Surrogate-model predictions for known or invented materials (not first-principles results):

We ran ML-r2SCAN with HSE06 band edges on α-FeSi2 on 3C-SiC(001) (remark: this method failed a lab check) and found that its electron injection barrier is 0.41 eV.

We ran ML-r2SCAN+rVV10 on a-Ca<sub>0.5</sub>Sn<sub>0.25</sub>B<sub>0.16</sub>P<sub>0.09</sub>O<sub>x</sub> (remark: a learned potential made the glass) and found that its mass per unit volume is 3.92 g/cc.

When the Cd<sub>5</sub>TeS<sub>4</sub>(11-20) surface [R3m, rhombohedral] is calculated with ML-r2SCAN+rVV10, the IP is 5.58 eV.

When AgRh<sub>3</sub>Mg<sub>4</sub> [P-1, triclinic] is calculated with ML-r2SCAN meta-GGA, the predicted band gap E<sub>g</sub> is 0.00 eV.

When GaPd<sub>12</sub>Mn<sub>3</sub> [P4/mmm, tetragonal] is calculated with ML-r2SCAN meta-GGA, the intraband plasma frequency is 4.42 eV.

We ran ML-r2SCAN meta-GGA on AuNb<sub>3</sub>Ta<sub>6</sub> [P2<sub>1</sub>/m, monoclinic] and found that its ΔH<sub>f</sub> is -0.03 eV/atom.

We ran ML-r2SCAN+rVV10 on amorphous Si51Ge49 oxynitride with 11% N (remark: a learned potential made the glass) and found that its elastic modulus (E) is 66 GPa.

When amorphous Ti75Zr22Mg3 oxide is calculated with ML-r2SCAN+rVV10 (remark: a learned potential made the glass), the mass per unit volume is 4.31 g/cc.

We ran ML-r2SCAN meta-GGA on Be2Al3BS8 [P-4] and found that its predicted band gap E<sub>g</sub> is 3.03 eV.

When the PbAgMg<sub>2</sub>(111) surface [Fm-3m, cubic] is calculated with ML-r2SCAN+rVV10, the γ<sub>surf</sub> is 0.65 J/m^2.

When substitutional Sb on the Pb site in Hf<sub>4</sub>ZrPb<sub>5</sub>O<sub>15</sub> [Cmm2, orthorhombic] is calculated with ML-HSE06 hybrid DFT (remark: further charges may be stable), the ε(+1/0) − E<sub>v</sub> is 3.40 eV.

We ran ML-HSE06 hybrid DFT on Rb2Na4At2Br11Cl [P21] and found that its ε<sub>∞</sub> is 3.47.